compound & symmetry & method & K$_{0}$ [GPa] \\
\hline
Nb$_{16}$Cr$_{2}$Co$_{4}$Ge$_{5}$Sb$_{4}$C$_{12}$ & P2$_{1}$/m & ML-PBEsol & 178 \\
Sr2Ag2SbN & P-6m2 & ML-r²SCAN+rVV10 & 61 \\
AgGe$_{2}$Ti$_{3}$(PO$_{4}$)$_{6}$ & P1 & ML-r²SCAN+U & 52 \\
Al$_{2}$(B$_{3}$O$_{7}$)(OH) & Pnma & ML-r2SCAN & 57 \\